Estimates from a network trained on simulations for real and hypothetical materials (not calculations):

ML-HSE06 gives RbLi₂BO₃ in Pnma, no. 62 a birefringence of 0.038. ML-r²SCAN+rVV10 predicts that K (110) in contact with Al-terminated AlB₂ (0001) has a spacing of 2.87 Å. ML-r²SCAN predicts that PtNiAl₄Ge₂ in R3̄m, no. 166 has a resistivity times mean free path along worst axis of 20.6 ×10⁻¹⁶ Ω m². ML-r²SCAN+rVV10 predicts that CoPdSb6 in C2/m has a density of 7.58 g/cm³.